Predictions of a model fitted to DFT for possibly hypothetical materials:

When Y$_{2}$N (R$\bar{3}$m) is calculated with ML-r2SCAN, the electrical resistivity at 300 K is 36.5 μΩ cm.
When RhCu$_{4}$ZnY$_{4}$ (Aea2) is calculated with ML-r2SCAN, the electrical resistivity at 300 K is 54 μΩ cm.
When NiN2Zn3 (R-3m) is calculated with ML-r2SCAN, the electrical resistivity at 300 K is 44.1 μΩ cm.
We ran ML-PBEsol + spin-orbit coupling on AuSn$_{6}$Sc$_{2}$Ca$_{16}$ (P4/mmm) and found that its electrical resistivity at 300 K is 118 μΩ cm.
We ran ML-r2SCAN on In$_{6}$Sb$_{3}$Pd$_{13}$Pt$_{2}$ (Cmcm) and found that its electrical resistivity at 300 K is 24.9 μΩ cm.
We ran ML-r2SCAN on ZnCoY (C2/m) and found that its electrical resistivity at 300 K is 51 μΩ cm.
We ran ML-r2SCAN on Pt$_{8}$BiZn (I4/mmm) and found that its electrical resistivity at 300 K is 33.8 μΩ cm.
We ran ML-PBEsol + spin-orbit coupling on ZnAuRu (P4/nmm) and found that its electrical resistivity at 300 K is 17.2 μΩ cm.